# Estimates from a network trained on simulations for materials that may not exist (not first-principles results)

compound, symmetry, functional, hydrostatic bulk modulus [GPa]
Ca2InPd2, #11, ML-DFT (r2SCAN), 57